Approximate values from a learned model (not calculations):

We ran ML-DFT (r2SCAN) on a (100)-oriented surface of BaCaRh (#14) and found that its work function is 2.34 eV.
When Fm-3m TaN(100) on an I4₁/amd MoB(001) substrate is calculated with ML-r2SCAN+rVV10 (remark: this method failed a lab check), the work of separation is 4.10 J/m².
When Fd-3m HfMo2(100) on I-4 Cu2ZnSnSe4(100) is calculated with ML-r2SCAN+rVV10 with HSE06 band edges (remark: this method failed a lab check), the electron barrier is 0.12 eV.
We ran ML-r2SCAN+rVV10 with HSE06 band edges on R-3m PdCoO₂(0001) on top of I-42m Cu₂CdGeSe₄(103) (remark: this method failed a lab check) and found that its electron barrier is 0.19 eV.
We ran ML-r2SCAN+U on Sr₂Cr₃O₈ (#1) and found that its hole mass is 5.2 m_e.
We ran ML-r2SCAN+rVV10 with HSE06 band edges on a film of Pnma BaCu₂Se₂(101) on I4/mmm Bi₂O₂Se(101) and found that its valence offset (film less substrate) is 0.95 eV.
We ran ML-hybrid DFT (HSE06) on Ge₃H₆N₈Ag₂O₄ (#1) and found that its estimated band gap is 3.61 eV.
We ran ML-r2SCAN with HSE06 band edges on B on Ge's site in Ge (P63/mmc) (remark: further charges may be stable) and found that its transition level above valence band (0/-1) is 0.02 eV.
When La₅Mo₂O₁₂ (#12) is calculated with ML-r2SCAN+rVV10, the bulk modulus is 148 GPa.
When a (100)-oriented surface of TlCa₂TaO₆ (#14) is calculated with ML-DFT (r2SCAN), the ionization energy is 6.20 eV.
When Cmcm CrB(010) on top of P4₂/mnm SnO₂(110) is calculated with ML-r2SCAN+rVV10 with HSE06 band edges (remark: this method failed a lab check), the electron barrier is -0.22 eV.
When a (01-15)-oriented surface of Pb₄GeTe₅ (#166) is calculated with ML-DFT (r2SCAN), the surface energy is 0.25 J/m².